Estimates, from a fitted model

# ML-estimated electrical resistivity ρ [μΩ·cm]; ML-estimated elastic modulus E [GPa]; ML-estimated bulk modulus [GPa]
Sm5MnC3 | 199 96 82
PbPd<sub>2</sub>Ca | 29.0 64 82
VLiP | 150 134 75
CoTe<sub>1.3275</sub>Se<sub>0.4425</sub> | 101 105 83
Mo<sub>4</sub>Ga<sub>3</sub>Er<sub>2</sub>C<sub>3</sub> | 58 213 159
PdGa<sub>2</sub> | 14.8 74 112
NbZrNC | 39.6 441 272
Rh<sub>2</sub>InYb | 17.8 130 148
Co0.86Te0.99S0.01 [P63/mmc] | 96 101 77
Al<sub>6</sub>SmLu | 20.9 136 79
Mo<sub>5</sub>SiN<sub>2</sub> | 70 348 309
InHf<sub>2</sub>Si | 30.6 167 121
ZrGe<sub>0.33</sub>Si<sub>1.67</sub> | 41.7 233 131
tetragonal Al<sub>8</sub>Nb<sub>2</sub>O [No. 136] | 82 198 124
Ni<sub>3</sub>GdSi | 74 162 129
Sn<sub>13</sub>Co<sub>4</sub>Ca<sub>3</sub> | 72 94 75
HoSnGe5 | 39.8 93 73
Os<sub>2</sub>Sb | 89 227 221
Au7In2Rb4 | 53 32.1 33.1
rhombohedral Mn<sub>6</sub>CoSi<sub>4</sub> [No. 166] | 180 242 152
Ti2GeSi | 55 213 136
tetragonal Na<sub>1.67</sub>Al<sub>0.98</sub>Ge<sub>0.33</sub>Ga<sub>0.014</sub> [No. 129] | 124 37.2 28.6
Lu6FeP2 [P-62m] | 129 117 82
SnPd<sub>2</sub>Ca | 27.7 77 94